These calculated values have been blurred a little, so none is exact.

In the approximate HSE06 + SOC description of B_Si at the a-Ti0.50(Si,Ge)0.50/Si0.5Ge0.5 contact (sample 13, plane 1, site 1, neighbours: 2 Ge, 2 Si), the ΔSBH for electrons is about 0.05 eV.
For the separation work for the ScNi2(110) [Fd-3m]/InGaAs2(112) [P-4m2] [zincblende (110)] interface (remark: this method failed a lab check: work of separation), the approximate r2SCAN+rVV10 value is about 2.5 J m⁻².
We report the approximate hybrid DFT (HSE06) (0/-) acceptor level above the valence band for Ge on Si's site next to N on Si's site in diamond cubic Si (Fd-3m) as 0.6 eV.
Result for the (F_O + F_O) complex in zircon (ZrSiO4), approximate DFT (r2SCAN) level, pairing energy (positive = bound) for F_O^{•} + F_O^{•} → (F_O–F_O)^{••}: about -0.42 eV.
As for Cr_i migration in N4 Si3 (P6_3/m, β-phase, q = +2, unpaired electrons: 4), the migration energy along [0 0 1] with approximate DFT (r2SCAN) comes out at 0.14 eV.
For a system consisting of P on Ge's site next to a vacancy of O in α-quartz GeO2 (P3121), the approximate DFT (r2SCAN) pairing energy (positive = bound) for P_Ge^{•} + Va_O^{×} → (P_Ge–Va_O)^{•} is -0.85 eV.
The approximate hybrid DFT (HSE06) result for the (+/0) donor level above the valence band of the (W_Mo + F_S) complex in 2H-MoS2 is about -0.06 eV.
With the approximate r2SCAN (Ansatz, on VASP's structure, k points: 4) functional, the ΔSBH for electrons for As substituting for Si in plane 4 (site 1, 4 Si neighbors) at the a-Ti0.50Si0.50/Si interface, sample 3 works out to -0.1 eV.
For the (0/-) acceptor level above the valence band of the (Sn_Si + S_O) complex in low quartz (SiO2) (remark: the host may rearrange around S_O–Sn_Si(-1)), approximate PBE0 yields about 6.42 eV.
The entry for a bilayer of MgPSe3 (remark: this method failed a lab check: work of separation) records the approximate r2SCAN+rVV10 interfacial work of separation as 0.43 J m⁻².
In approximate hybrid DFT (HSE06), the pairing energy (positive = bound) for Fermi energy at the valence band edge associated with the (Mn_Ga + Ge_Ga) complex in wurtzite GaN (P6_3mc) is about -1.27 eV.
We consider S in place of Ge or Si at the interface of Si0.5Ge0.5 on Si(110) (1.19×10¹⁴ per cm²) (remark: the alloy is an ordered stand-in), for which the approximate DFT (r2SCAN) ΔE_seg (Si0.5Ge0.5 bulk → interface) is 0.1 eV.
For the (Zn_Ga + Si_Ga) complex in zinc blende GaAs (F-43m), the approximate hybrid DFT (HSE06) pairing energy (positive = bound) for neutral defects is 1.25 eV.
According to approximate r2SCAN with HSE06 band edges, the Schottky barrier to the valence band for the V/SiGe(100) interface equals about 0.27 eV.
In the approximate DFT (r2SCAN) description of the (Va_Ge + F_O) complex in tetragonal GeO2 (remark: F_O–v_Ge(+2) can rearrange into a lower defect; the host may rearrange around F_O–v_Ge(+2); a lower state of F_O–v_Ge(+2) may be missing; F_O–v_Ge(+1) can rearrange into a lower defect; the host may rearrange around F_O–v_Ge(+1); F_O–v_Ge can rearrange into a lower defect), the (2+/+) double donor level above the valence band is about -0.63 eV.
The short answer is that the approximate hybrid DFT (HSE06) ΔE_seg (Si0.25Ge0.75 bulk → interface) for Cl in an interfacial interstitial site of the Ge-on-Si0.25Ge0.75(001) heterostructure (1.59 × 10¹⁴ atoms per square centimeter) (remark: another sort of site lies lower; the alloy is an ordered stand-in) is -0.1 eV.
